{"formula": "amorphous Al53B39La8 oxynitride with 42% N", "xc": "ML-r2SCAN+rVV10", "remark": "a learned potential made the glass", "mass density [g cm⁻³]": 3.2}
{"formula": "Fe0.75P0.21Mg0.04 metallic glass", "xc": "ML-DFT (r2SCAN)", "remark": "a learned potential made the glass", "mass density [g cm⁻³]": 6.8}
{"formula": "amorphous Zr47Al33La20 oxide", "xc": "ML-r2SCAN+rVV10", "remark": "a learned potential made the glass", "mass density [g cm⁻³]": 5.1}
{"formula": "a-Se0.31Ta0.25Si0.23Sb0.21", "xc": "ML-r2SCAN+rVV10", "remark": "a learned potential made the glass", "mass density [g cm⁻³]": 7.1}
{"formula": "Fe0.8B0.17W0.03 metallic glass", "xc": "ML-DFT (r2SCAN)", "remark": "a learned potential made the glass", "mass density [g cm⁻³]": 7.9}
{"formula": "amorphous silicon boron oxynitride (Si0.72B0.28O0.949N0.607)", "xc": "ML-r2SCAN+rVV10", "remark": "a learned potential made the glass", "mass density [g cm⁻³]": 2.4}
{"formula": "a-Ti0.35Ba0.34Si0.31Ox", "xc": "ML-r2SCAN+rVV10", "remark": "a learned potential made the glass", "mass density [g cm⁻³]": 4.1}
{"formula": "amorphous silicon lanthanum germanium boron oxynitride (Si0.45La0.2Ge0.18B0.17O0.526N0.859)", "xc": "ML-r2SCAN+rVV10", "remark": "a learned potential made the glass", "mass density [g cm⁻³]": 4.0}
{"formula": "a-Hf0.67Ag0.28Se0.05", "xc": "ML-r2SCAN+rVV10", "remark": "a learned potential made the glass", "mass density [g cm⁻³]": 12.8}
{"formula": "a-Ge0.51As0.25Se0.24", "xc": "ML-r2SCAN+rVV10", "remark": "a learned potential made the glass", "mass density [g cm⁻³]": 4.9}
{"formula": "amorphous aluminum silicon yttrium oxynitride (Al0.81Si0.14Y0.05O0.753N0.545)", "xc": "ML-r2SCAN+rVV10", "remark": "a learned potential made the glass", "mass density [g cm⁻³]": 3.2}
{"formula": "Ni0.72Ta0.17Ir0.11 metallic glass", "xc": "ML-DFT (r2SCAN)", "remark": "a learned potential made the glass", "mass density [g cm⁻³]": 12.8}